A fitted model's guesses (not calculations):

PbZr<sub>0.25</sub>Sn<sub>0.75</sub>O<sub>3</sub>–YScO<sub>3</sub> heterointerface on a (001) PrScO<sub>3</sub> substrate
functional: an ML model of a dielectric-dependent hybrid+SOC
remark: this method failed a lab check
valence-band edge of the first layer above that of the second layer: 0.48 eV